These notes report only estimates from a machine-learned model of what the named methods would give, not calculations or measurements. Some random noise has been added.

The estimated HSE functional places the binding energy (positive if they attract) (between neutral defects) for Li_i–Li_Si in Si (silicon) at 1.6 eV.
As for the dopant-decorated vacancy SeV in Ge after capturing one Na atom in an interstitial position, the neutral-interstitial binding energy with estimated HSE comes out at 1.8 eV.
The entry for the complex formed when interstitial H joins a vacancy whose nearest neighbours include three B in diamond-cubic germanium (No. 227) records the estimated HSE interstitial trapping energy (energy before capture minus energy after, neutral charge states throughout) as 3.0 eV.
The estimated HSE value of the interstitial detachment energy (cost of moving the added interstitial far from the cluster, all species neutral) for α-germanium containing a single Au interstitial attached to the vacancy-centred Sb3V cluster is 3.23 eV.
The binding energy of the complex (neutral defects, energy cost of separating the pair) that estimated HSE assigns to Ba$_{\mathrm{Si}}$-Ba$_{\mathrm{Ge}}$ in zinc-blende SiGe (F$\bar{4}$3m, an ordered alloy) is about 2.2 eV.
Modelling a single B3V defect in diamond-cubic Ge (Fd-3m) with one Cl atom in an interstitial position attached (remark: all defects neutral) with estimated HSE, one finds that the incremental interstitial binding energy is 4.4 eV.
If estimated HSE is used for the (Cl_i + Ni_Ge) complex in α-Ge, the resulting complex binding energy (energy cost of separating the pair) for neutral pair from neutral constituents is 1.1 eV.
Next is the C_i defect added to a vacancy with two Sb on neighbouring lattice sites in Si-I, where estimated HSE puts the capture energy (drop in energy on adding one neutral interstitial to the neutral cluster) at 3.8 eV.
This section concerns Cd on Si's site next to Mn on Si's site in diamond cubic Si (Fd-3m), whose association energy for neutral pair from neutral constituents (positive if bound) in estimated HSE is 0.4 eV.
Result for a complex of one vacancy and one Sn and three Al on adjoining lattice sites in α-Ge, estimated HSE level, total complex binding energy (summed formation energies of the neutral constituents minus that of the neutral cluster): 2.1 eV.
The E_bind for neutral pair from neutral constituents (isolated defects minus complex) for interstitial Na next to interstitial S in zinc-blende SiGe (F-43m, an ordered alloy), according to estimated HSE, is about 1.15 eV.
Based on estimated HSE, the pair binding energy (neutral defects, energy cost of separating the pair) for Br on Si's site next to Sb on Ge's site in zinc-blende SiGe (F-43m, an ordered alloy) is estimated at 1.1 eV.
